Machine-learning estimates, not calculations

sapphire (aluminum(III) oxide), Re_{Al}–Ag_{Al} pair
functional: estimated HSE06
binding energy (positive if they attract) (Ag_Al(-2) + Re_Al(+1) → Ag_Al–Re_Al(-1)): 1.17 eV

gallium(III) antimonide-I, Naᵢ–Va_{Sb} pair
functional: estimated HSE06
binding energy (positive if they attract) (between neutral defects): 1.28 eV

zinc-blende carborundum, Ti_{Si}–H_{Si} pair
functional: ML-predicted HSE06
binding energy (positive if they attract) (H_Si(0) + Ti_Si(0) → H_Si–Ti_Si(0)): 0.41 eV

rutile GeO2 (space group P42/mnm), As on Ge's site next to C on O's site
functional: ML-predicted HSE06
binding energy (positive if they attract) (As_Ge(+1) + C_O(+6) → As_Ge–C_O(+7)): -1.74 eV

cubic boron monoarsenide (space group F4̄3m, #216), Ga_{B}–F_{As} pair
functional: surrogate HSE06
binding energy (positive if they attract) (F_As(-2) + Ga_B(0) → F_As–Ga_B(-2)): 1.4 eV

zinc-blende GaAs (space group F-43m), Sc on Ga's site next to a vacancy of Ga
functional: ML-estimated HSE06
binding energy (positive if they attract) (Sc_Ga(0) + v_Ga(-1) → Sc_Ga–v_Ga(-1)): 0.18 eV

wurtzite GaN (space group P63mc), Mn on Ga's site next to S on N's site
functional: ML-estimated HSE06
binding energy (positive if they attract) (Fermi level at the valence band's top): -0.56 eV

wurtzite aluminium nitride, Liᵢ–Hf_{Al} pair
functional: estimated HSE06
binding energy (positive if they attract) (between neutral defects): 1.49 eV